Estimates, from a fitted model

# ML-estimated transverse sound velocity [km/s]; ML-estimated highest phonon frequency [cm⁻¹]; ML-estimated incompressibility [GPa]; ML-estimated characteristic Debye temperature [K]; ML-estimated thermal conductivity [W/(m K)]
cubic Cd0.05Mg1.95Si0.44Sn0.55Bi0.01 (Fm-3m, cubic) = 3.5 270 47.2 402 3.09
La0.92Ni4Sb11.16Sn0.84 = 2.4 220 84 266 10.9
Al6Rh = 3.8 420 109 473 26.5
N0.7V0.3 = 4.8 1000 149 669 19.5
Cs1.9K0.1MnS2 = 1.6 330 22.3 163 0.82
CoSe7 (I4/mmm) = 1.6 300 20.3 178 1.44
AlMoCo = 3.4 380 193 441 18.7
Be2SiTe4 = 2.2 530 41.8 239 4.73
Na0.9Cs0.1Br = 1.8 150 19.1 200 1.49
cubic LuNi0.92Fe0.08Sb (F-43m, cubic) = 2.6 210 106 310 3.08
Mn0.4Co0.6SnO3 = 3.2 670 164 451 5.6
KH2BrO = 1.8 2400 16.5 218 1.25
Ni0.71Pt0.29 = 2.5 270 212 354 89
ZnSb1.2P0.8 = 2.5 350 56 284 3.20
MgSiS3 = 3.4 590 53 390 2.91
LiNb2IBr10 = 1.3 350 12.0 136 0.55